LiMnSe4U in Imma
functional: ML-r2SCAN+rVV10
intraband plasma frequency: 1.01 eV

Al5CoRh4 in P4/mmm
functional: ML-DFT-r2SCAN
intraband plasma frequency: 4.04 eV

elemental manganese in P63/mmc
functional: ML-DFT-r2SCAN
intraband plasma frequency: 3.33 eV

HfFe3 in R-3m
functional: ML-DFT-r2SCAN
intraband plasma frequency: 3.24 eV

CoMnPt2 in P4/mmm
functional: ML-DFT-r2SCAN
intraband plasma frequency: 5.57 eV

FeNi4Pt3 in Immm
functional: ML-DFT-r2SCAN
intraband plasma frequency: 5.36 eV

InNi2 in I4/mmm
functional: ML-DFT-r2SCAN
intraband plasma frequency: 5.60 eV

Nb3Ni13 in Amm2
functional: ML-DFT-r2SCAN
intraband plasma frequency: 2.41 eV

CInMgY2 in R-3m
functional: ML-DFT-r2SCAN
intraband plasma frequency: 3.57 eV

Ru2Sr3 in R-3
functional: ML-DFT-r2SCAN
intraband plasma frequency: 1.79 eV

TiRu3B2 in P6/mmm
functional: ML-DFT-r2SCAN
intraband plasma frequency: 4.46 eV

Cr5Ga2V in P-4m2
functional: ML-DFT-r2SCAN
intraband plasma frequency: 2.71 eV

Ca2Ga2Zn15 in R-3m
functional: ML-DFT-r2SCAN
intraband plasma frequency: 4.59 eV

Au3Ge2PtSc3 in P-62m
functional: ML-DFT-r2SCAN
intraband plasma frequency: 3.07 eV

Cd4Pd5 in I4/mmm
functional: ML-DFT-r2SCAN
intraband plasma frequency: 6.02 eV

AgGa2Ni5 in Cmmm
functional: ML-DFT-r2SCAN
intraband plasma frequency: 3.54 eV